crystal; space group; case; method; remark; ionization potential [eV]
YGaO3; Pnma, orthorhombic; (100) face, from the bulk band edges; ML-hybrid DFT (HSE06); -; 7.8
Li3Ag(NO3)4; R32; (01-12) surface, from the bulk band edges; ML-DFT (r2SCAN); -; 6.6
ScN5; P21/m, monoclinic; (010) face, from the bulk band edges; ML-hybrid DFT (HSE06); -; 7.0
ErFe2BO6; Pnnm, orthorhombic; (110) face, from the bulk band edges; ML-hybrid DFT (HSE06); 4f levels left out; 7.6